At the ML-r2SCAN+rVV10 with HSE06 band edges level, a PdBi2 contact to 1L-SnO (remark: this method failed a lab check) shows an Ec − EF at the interface of 1.54 eV.